Formula	Space group	Theory	Ionization potential [eV]
orthorhombic CrLiSe(110) slab	Pmn2_1, #31	ML-r2SCAN+rVV10	3.5